# A fitted model's guesses for materials that may not exist (not simulated directly)

* Sm3Mg4Ga4 intermetallic [Immm]: ML-r²SCAN plasma frequency 2.79 eV
* Chevrel phase CaMo6Se8: ML-r2SCAN+rVV10, from the Fermi surface mean plasma frequency 1.28 eV
* YbZn6AgRu26 intermetallic [R3]: ML-r²SCAN plasma frequency 2.79 eV
* Ag12 Ba5 Ga4 Ni2 Sr3 [I4/mcm]: ML-r²SCAN plasma frequency 2.27 eV
* Sc3SbP2 [P-3m1]: ML-r²SCAN plasma frequency 3.09 eV
* Hf3Ga2Zn intermetallic [C2221]: ML-r²SCAN plasma frequency 3.32 eV
* La2Pt3Si5 (lanthanum platinum silicide) [Ibam]: ML-r²SCAN plasma frequency 3.05 eV
* Ba3Cu4Ge4 (barium copper germanide) [Immm]: ML-r²SCAN plasma frequency 3.29 eV